Estimated by a model fitted to DFT

Task: estimate the ML-r²SCAN+rVV10 result for R3m InSe(0001) on P63/mmc LaSeF(0001).
Answer: interface separation energy 0.33 J/m2